Neural-network predictions for real and hypothetical materials (not calculations):

La7GdU4N16 (Pbam) by ML-r²SCAN → effective mass (holes) 1.75 m₀
Ba4Ga6Ge3Te18Se3 (P-1) by ML-r2SCANh (remark: without LO-TO splitting) → ω_max(Γ) 276 cm^-1
CaNb3O7 (Pnma) by ML-PBEsol+U (remark: without LO-TO splitting) → ω_max(Γ) 845 cm^-1
Ga3AsSe3 (Pmn2_1), at 300 K by ML-r²SCAN → isotope-pure lattice thermal conductivity (LTC) 7.6 W m-1 K-1
Sr7Zr(BO3)6 (R-3), substitutional Al on the Zr site (AlZr) by ML-HSE (remark: further charges may be stable) → acceptor level (0/−) above E_v 0.76 eV
SrHfO3/CaSnO3 on KNbO3(001) by an ML model of a dielectric-dependent hybrid+SOC (remark: this method failed a lab check) → valence band offset of SrHfO3 with respect to CaSnO3 0.30 eV
ZnP4 (P41212), Ge on P's site by ML-r2SCAN with HSE06 band edges (remark: further charges may be stable) → acceptor level (0/−) above E_v 0.02 eV
C15H14Cl2N2O2 (P-1) by ML-r2SCAN+rVV10 → conduction-band effective mass 7.4 m₀
C9H10NO12Pr (R3m) by ML-HSE (remark: 4f levels left out) → estimated energy gap 4.94 eV
IrWO5 (C2/c), (110) surface by ML-r²SCAN → surface energy per unit area 0.88 J m⁻²
Hf7Ti16SnAs8 (Cmm2) by ML-r²SCAN → unscreened plasma frequency 2.20 eV
Rb3Gd2TlBi2 (Pm) by ML-r2SCAN+rVV10 → effective mass (holes) 1.00 m₀
β-W (100)/orthorhombic Ag2GeS3 (100) interface by ML-r2SCAN+rVV10 with HSE06 band edges (remark: this method failed a lab check) → n-type barrier height 0.64 eV
La11ZnIn4Cu5Bi6 (C2/m) by ML-r2SCAN+D4 → estimated energy gap 0.00 eV
amorphous Ge44Sb41Se15 by ML-r2SCAN+rVV10 (remark: a learned potential made the glass) → volumetric mass density 5.58 g cm⁻³
AsCu3Te4 (Immm) by ML-r2SCAN+rVV10 → unscreened plasma frequency 4.06 eV
Ga4NbO8 (C2/m) by ML-r2SCAN and PBEsol+U → static k value 15.8
PbSnS2 (Pmn21), neutral S vacancy, S-rich by ML-r2SCAN+rVV10 → E_f 2.32 eV
Na4MnI6F (F-43m) by ML-r2SCAN+U+rVV10 → ΔE_f -1.29 eV per atom
HfTi2SnC (P4/mmm) by ML-r²SCAN → ΔE_f -0.62 eV per atom
NaHoSnO4 (Pnma) by ML-r2SCAN, quasi-harmonic to first order → mean linear thermal expansion coefficient at 300 K from r2SCAN 9.1 10⁻⁶/K
Ga8ON7 (P2_1/m) by ML-r²SCAN → estimated energy gap 0.00 eV
cubic Cs2TeCl6 (100) with an InSe (0001) [P-6m2] overlayer by ML-r2SCAN+rVV10 with HSE06 band edges → valence band offset of InSe with respect to Cs2TeCl6 0.21 eV
CsCa2PBr2O10 (P-1) by ML-r²SCAN → estimated energy gap 3.76 eV